These calculated values have been blurred a little, so none is exact.

For a system consisting of Yb3Si5 on InGaP2(001) (remark: this method failed a lab check: a barrier's change between two contacts on one III–V crystal; this method failed a lab check: a barrier's change between two nitrides or other such compounds on Si or Ge), the approximate r²SCAN with HSE06 band edges φ_Bn is about 0.20 eV.
System: the complex formed by interstitial H and substitutional Ge on the Si site in 4H-CSi; functional: approximate HSE06; complex binding energy (neutral pair from neutral constituents, > 0 is attractive): -0.6 eV.
What does approximate HSE06 give for the metastable charge-state transition level (0/+1) referenced to the VBM of B on C's site next to interstitial O in 4H-SiC (P63mc)? about 1.61 eV.
The approximate HSE06 data give the migration barrier in the (0 0 1) plane for diffusion of interstitial In in rhombohedral AlLaO₃ (R3̄c, q = +1) (remark: r2SCAN's barrier changed by -0.31 eV from the smaller supercell to the larger, so it may not be converged in the cell's size) as about 0.7 eV.
The approximate HSE06 data give the complex binding energy (neutral pair from neutral constituents, > 0 is attractive) for C on O's site next to Nb on Hf's site in monoclinic HfO2 (P21/c) as 1.7 eV.
Result for substitutional As on Si site 1 (1 Ti and 3 Si neighbors) in the film of the amorphous Ti₀.₅₀Si₀.₅₀/Si contact (sample 4), approximate HSE06 (VASP, unrelaxed, k points: 2) level, E_seg relative to the bulk: about -1.0 eV.
The approximate r2SCAN result for the segregation energy per point defect of a (10-11) grain boundary in Ru with N in hole 3, in a 2-fold cell is about -0.59 eV.
Turning to the Ga₀.₃₇₅Al₀.₆₂₅P/Al₀.₈₇₅Ga₀.₁₂₅As₀.₀₆₂₅P₀.₉₃₇₅ heterojunction, coherently strained to (001)-oriented GaAs₀.₃₁₂₅P₀.₆₈₇₅, the approximate HSE06 + spin-orbit coupling band offset VBM(first layer) − VBM(second layer) amounts to about 0.11 eV.
Modelling a (10-14) grain boundary in Ru with O in hole 1 with approximate HSE06 (Ansatz, on a learned potential's structure, coarse mesh), one finds that the segregation energy per point defect is -2.83 eV.
Applied to the complex formed by interstitial F and substitutional Be on the Si site in 4H-CSi (remark: Be_Si–F_i can rearrange into a lower defect), approximate HSE06 gives the complex binding energy (neutral pair from neutral constituents, > 0 is attractive) as about 4.02 eV.
We consider the Ga(010)–TaN(110) (rock salt type) interface, for which the approximate r²SCAN+rVV10 ideal work of separation (W_sep) is about 2.13 J/m2.
For monolayer BiOBr stacked on monolayer MoTe₂, the band offset CBM(top layer) − CBM(bottom layer) at the approximate r²SCAN+rVV10 with HSE06 band edges level of theory is -0.78 eV.
As for Sr in Ag at 800 K, the grain-boundary segregation free energy ΔG_seg with approximate r2SCAN comes out at -0.74 eV.
Density functional theory with approximate HSE06 puts the charge-state transition level (-4/-3) referenced to the VBM for the complex formed by an In vacancy defect and substitutional Mg on the In site in cubic In₂O₃ (remark: Mg_In–v_In(-4) may not be converged) at 2.26 eV.
Based on approximate r2SCAN, the energy of vacancy formation for Cu-vacancy-assisted migration of Cu-site Zr in Cu is estimated at about 1.29 eV.
As for C on Si's site next to O on C's site in 3C-SiC (F-43m) (remark: at or just beyond a band edge in HSE06), the charge-state transition level (0/+1) under the CBM with approximate HSE06 comes out at about 0.04 eV.
The approximate r²SCAN+rVV10 with HSE06 band edges number for the band offset CBM(film) − CBM(substrate) of a monoclinic Bi₂Se₃O₁₀(111̄)/tetragonal AgAlTe₂(110) stack is -0.98 eV.
